# Predictions of a model fitted to DFT (not calculations)

rhombohedral In4Sr5RaTe6S6 (space group R3m, #160), neutral Te vacancy (VTe), Te-rich growth conditions
functional: ML-r2SCAN+rVV10
formation energy: 1.8 eV

cubic Pb3NaSiS3 (space group I-43m, #217), neutral S vacancy (VS), S-rich growth conditions
functional: ML-DFT (r2SCAN)
formation energy: 2.2 eV

triclinic Bi3Ba2RbS8 (space group P-1, #2), neutral S vacancy (VS), S-rich growth conditions
functional: ML-r2SCAN+rVV10
formation energy: 0.6 eV

orthorhombic AlCuPtPd (space group Pmmm, #47), neutral Al vacancy (VAl), Al-rich growth conditions
functional: ML-DFT (r2SCAN)
formation energy: 2.9 eV

monoclinic TlP4In7S18 (space group Pm, #6), neutral S vacancy (VS), S-rich growth conditions
functional: ML-DFT (r2SCAN)
formation energy: 1.0 eV

cubic Mo3Co20B6 (space group Fm-3m, #225), neutral B vacancy (VB), B-rich growth conditions
functional: ML-DFT (r2SCAN)
formation energy: 1.8 eV

ZrO(SO4) (space group C2/c), neutral O vacancy, O-rich
functional: ML-DFT (r2SCAN)
formation energy: 2.7 eV

cubic Hf15PbO32 (space group Im-3m, #229), neutral O vacancy (VO), O-rich growth conditions
functional: ML-DFT (r2SCAN)
formation energy: 2.4 eV